Machine-learning estimates, not calculations

{"compound": "orthorhombic Si2N2O", "system": "interstitial As atom [+3]", "method": "ML-estimated r2SCAN", "energy barrier for diffusion (excluding formation) [eV]": 1.08}